Compound, Theory, Remark, Result
Ge0.2Te0.7Se0.1 glass, ML-r2SCAN+rVV10, a learned potential made the glass, energy of formation from the elements 0.05 eV per atom
Cmcm Zr3AlN(001)/Cmcm Al2TiO5(011) contact, ML-r2SCAN+rVV10 with HSE06 band edges, this method failed a lab check, n-type Schottky barrier 0.45 eV
Ge14Se5Te81 glass, ML-r2SCAN with HSE06's shift, a learned potential made the glass; this method failed a lab check, predicted Eg (Tauc) 0.61 eV
Ag(111) in contact with LiCl(001), ML-r2SCAN+rVV10 with HSE06 band edges, -, n-type Schottky barrier 3.91 eV